Estimates from a network trained on simulations for known or invented materials

ML-r2SCAN+rVV10 gives orthorhombic Sr2Sc2O5 [Ima2, orthorhombic] an estimated electronic band gap of 3.51 eV.
ML-r2SCAN+rVV10 gives trigonal RbMgScBr6 [P-31c, trigonal] (at 300 K) a κ_L (isotopically pure) of 0.62 W m-1 K-1.
ML-r²SCAN gives orthorhombic ScRhB4 [Cmmm, orthorhombic] a modulus of rigidity (G) of 156 GPa.
ML-r2SCAN+rVV10 with HSE06 band edges predicts that cubic SrSe(100) on top of orthorhombic CaBr2(100) has a valence band offset ΔE_v (positive if lower in the substrate) of 2.56 eV.